{"compound": "CdF2 (111) [Fm-3m] covered by HfSe3 (10-1) [P21/m]", "method": "ML-r²SCAN+rVV10", "remark": "this method failed a lab check", "work of separation [J/m^2]": 0.55}
{"compound": "Fm-3m Na2S(111) on Cmcm LaRh(010)", "method": "ML-r²SCAN+rVV10", "remark": "this method failed a lab check", "work of separation [J/m^2]": 0.69}
{"compound": "Fm-3m MgS(100) on P63/mmc Mg(0001), fit 2", "method": "ML-r²SCAN+rVV10", "remark": "this method failed a lab check", "work of separation [J/m^2]": 0.48}
{"compound": "AlGaAs2 (100) [P-4m2] [zincblende (110)] covered by LaSe (100) [Fm-3m]", "method": "ML-r²SCAN+rVV10", "remark": "this method failed a lab check", "work of separation [J/m^2]": 1.12}